Compound  Symmetry  Method  Remark  Result
film of tetragonal trinickel phosphide (110) on palmierite-type barium orthovanadate (0001)  -  ML-r²SCAN+rVV10 with HSE06 band edges  this method failed a lab check  electron barrier 1.78 eV
Fr2Ba2Dy4Pt3S12  I-42d, #122  ML-r²SCAN+rVV10, without spin-orbit coupling  -  mean electron effective mass 0.81 electron masses
Bi3O2F5  Pnma, #62  ML-DFT (r2SCAN)  -  hole mass 5.0 m_e
amorphous Si55Se45  -  ML-r²SCAN+rVV10  a learned potential made the glass  density 3.18 g/cm³
K2NaHg6Br15  P2/c  ML-r²SCAN+rVV10  -  mean electron effective mass 0.44 electron masses
silver magnesium gallium selenide AgMgGaSe3  Cm, #8  ML-hybrid DFT (HSE06)  -  predicted band gap 1.27 eV
Lu3W on amorphous SiO2  -  ML-DFT (r2SCAN)  a learned potential made the glass  unrelaxed work of separation 3.20 J/m²
Sc-Hf-Sn compound ScHfSn  P6_3/mmc, #194  ML-DFT (r2SCAN)  -  bulk modulus 94 GPa
beryllium telluride (110)–V3Ir interface  -  ML-r²SCAN with HSE06 band edges  this method failed a lab check  electron barrier 1.68 eV
Bi7Ti4TaO21  C2  ML-DFT (r2SCAN)  -  predicted band gap 2.83 eV
potassium cadmium magnesium fluoride K3CdMg2F9  P-3m1, #164  ML-DFT (r2SCAN)  -  mean electron effective mass 0.62 electron masses
ordered Ba0.5Ca0.5Sn2(01-15) slab  R-3m, #166  ML-RPBE  -  adsorption energy of S by RPBE -1.24 eV